Estimated by a model fitted to DFT

ML-estimated r2SCAN+rVV10 predicts that Zr5Te4(100)/BaMg2P2(0001) (remark: this method failed a lab check: work of separation) has a W_sep of 0.42 J m-2.